Estimates, from a fitted model

# ML-estimated bulk modulus K [gigapascals]; ML-estimated room-temperature thermal conductivity [W/m·K]; ML-estimated enthalpy of formation from the elements [eV/atom]
K₃FeS₃ = 22.7, 1.55, -1.21
LiSmO2 = 106, 2.80, -3.16
I3O = 10.9, 0.93, -0.17
BrSbTe = 22.9, 1.04, -0.33
Mn4Co2O = 128, 10.6, -0.53
Rb₂RhO₃ = 36.8, 1.75, -1.33
PbCo₂Ge₂O₈ = 108, 2.33, -1.57
DyGa₆ = 71, 21.1, -0.34
Zr4Os2O = 207, 4.42, -1.17
RuSeSn = 114, 5.8, -0.34
LaAl₁₂In₄ (Im-3) = 71, 32.0, -0.13
Zn₀.₇₈Sr₀.₂₂Se = 51, 1.27, -1.14
Gd2SnO5 = 137, 3.35, -3.17
CuF (P4₂/ncm) = 58, 1.98, -1.22
Si3Sn (R-3m) = 79, 24.5, 0.04
Rb₃LaPr₃F₁₅ = 59, 1.51, -4.03
NaRu(GaO₃)₂ = 110, 4.24, -1.79
RbMnC₂ = 42.5, 6.7, 0.13
P2Te2S = 26.3, 1.41, -0.04
Ni(BrO₃)₂ = 32.0, 2.98, -0.25
NiSn2 = 96, 52, -0.24
Ca₂TiO₄ = 139, 3.25, -3.43
IrPt6SiC4 = 232, 12.7, 0.09
Co₂TiTe₄ = 48.3, 1.42, -0.45